Formula, Functional, Remark, n-SBH [eV]
Pnma Nb2C(201)/Cmc2_1 Rb2S3(010) interface, ML-r2SCAN+rVV10 with HSE06 band edges, this method failed a lab check, 0.74
Fm-3m Al(110)/P4_2/mnm ZnSb2O6(100) interface, ML-r2SCAN+rVV10 with HSE06 band edges, this method failed a lab check, -0.59
Fm-3m Al(100)/Pmc2_1 InGaN2(010) [wurtzite (10-10)] interface, ML-r2SCAN+rVV10 with HSE06 band edges, this method failed a lab check, -0.15
Pm-3m TbMg(110) on F-43m GaN(110), ML-r2SCAN+rVV10 with HSE06 band edges, this method failed a lab check; 4f levels left out, 0.81
"Pm-3m BaMoO3(110) on R-3m KErTe2(0001), fit 2", ML-r2SCAN+rVV10 with HSE06 band edges, this method failed a lab check; 4f levels left out, 1.82
P-31c Ti3O(0001) on P-31m CaSb2O6(10-12), ML-r2SCAN+rVV10 with HSE06 band edges, this method failed a lab check, 0.37
Pnma Pd3B(010)/Fm-3m SrCl2(111) interface, ML-r2SCAN+rVV10 with HSE06 band edges, this method failed a lab check, 2.67
Fm-3m NbN(100) on R-3m Ba3V2O8(0001), ML-r2SCAN+rVV10 with HSE06 band edges, this method failed a lab check, 0.62